{"formula": "RaSr5Te6", "sg": "No. 12", "xc": "ML-HSE06 hybrid DFT", "predicted band gap with spin-orbit coupling [eV]": 2.2}
{"formula": "Nb6W5Ir", "sg": "C2/m", "xc": "ML-r2SCAN meta-GGA", "states at Fermi level [per eV per atom]": 0.46}